Formula  Space group  System  Theory  Remark  Result
amorphous Ge<sub>10</sub>Si<sub>2</sub>Se<sub>8</sub>S<sub>80</sub>  -  -  ML-DFT-HSE06  a learned potential made the glass  estimated E<sub>g</sub> excluding tail states 3.1 eV
InTi<sub>7</sub>Au<sub>8</sub>  Fm-3m, cubic  neutral Au vacancy, gold-rich environment  ML-DFT-r2SCAN  -  E<sub>f</sub> 1.5 eV
Rb2K2BeP2  R-3m  -  ML-r²SCAN+rVV10  -  rigidity modulus 7 GPa
AgScSe<sub>2</sub>  P-3m1, trigonal  -  ML-r²SCAN+rVV10, quasi-harmonic to first order  -  α<sub>V</sub>/3 at 300 K (r2SCAN) 18 ×10⁻⁶ K⁻¹
amorphous Ge<sub>39</sub>As<sub>35</sub>Te<sub>26</sub>  -  -  ML-DFT-r2SCAN  a learned potential made the glass  static relative permittivity 24
Sr<sub>23</sub>CuSn<sub>4</sub>O<sub>32</sub>  P2/m, monoclinic  -  ML-DFT-r2SCAN  -  valence-band hole effective mass 16 m₀
Tm<sub>3</sub>Zr<sub>2</sub>Al<sub>4</sub>  P6<sub>3</sub>/mcm, hexagonal  -  ML-DFT-r2SCAN  -  bulk modulus 80 GPa
amorphous As16Ge28Si7Se27S22  -  -  ML-DFT-HSE06  a learned potential made the glass  estimated E<sub>g</sub> excluding tail states 2.1 eV
Cr<sub>2</sub>SnPd<sub>5</sub>Se<sub>3</sub>  Pmmn, orthorhombic  (010)-oriented surface  ML-DFT-r2SCAN  -  WF 4.9 eV
Sr3TeSO  P-1  -  ML-DFT-r2SCAN  -  valence-band hole effective mass 1.0 m₀
Sr<sub>3</sub>MgW<sub>2</sub>O<sub>9</sub>  C2, monoclinic  -  ML-r²SCAN+U  without LO-TO splitting  highest-frequency Γ mode without LO–TO splitting 850 cm⁻¹
Pb4GeTe5  R-3m  -  ML-DFT-r2SCAN  -  static k value 204
copper titanate  Cm, monoclinic  -  ML-r²SCAN+U  -  valence-band hole effective mass 6 m₀
ScMoO<sub>3</sub>  R3c, rhombohedral  -  ML-r²SCAN+U  -  bulk modulus 190 GPa
KHgPuS<sub>3</sub>  Cmcm, orthorhombic  (010)-oriented surface, from the bulk band edges  ML-DFT-r2SCAN  -  ionisation energy 3.0 eV
Zr2SnC  P63/mmc  (0001) surface  ML-DFT-PBEsol  -  E<sub>surf</sub> 1.9 J/m^2
amorphous As34Ge23Te28Se15  -  -  ML-r²SCAN+D3  a learned potential made the glass  ΔE<sub>f</sub> 0.0 eV atom⁻¹
In0.4375Al0.5625As/In0.625Al0.375As on In0.8125Al0.1875P(001)  -  -  ML-HSE06+SOC  this method failed a lab check  ΔE<sub>v</sub> (In<sub>0.4375</sub>Al<sub>0.5625</sub>As relative to In<sub>0.625</sub>Al<sub>0.375</sub>As) -0.2 eV
Rb2LiNd(BO3)2  Pbcm  -  ML-DFT-r2SCAN  -  electron band mass 0.6 m₀
RaGa<sub>2</sub>Se<sub>4</sub>  I422, tetragonal  -  ML-r²SCAN+rVV10  -  valence-band hole effective mass 1.0 m₀
Ni3ZnGa3  R-3m  -  ML-DFT-r2SCAN  -  estimated energy band gap 0.0 eV
Mg<sub>3</sub>B<sub>2</sub>N<sub>4</sub>  P2/c, monoclinic  Mg–N exchange defect, charge: 0  ML-DFT-r2SCAN  -  formation energy of a close antisite pair 7.1 eV
bilayer PdFe2TeSe  -  -  ML-r²SCAN+rVV10  this method failed a lab check  separation work 0.40 J/m^2
AgAu<sub>5</sub>Bi  P4/mmm, tetragonal  -  ML-DFT-r2SCAN  -  E<sub>form</sub> 0.0 eV atom⁻¹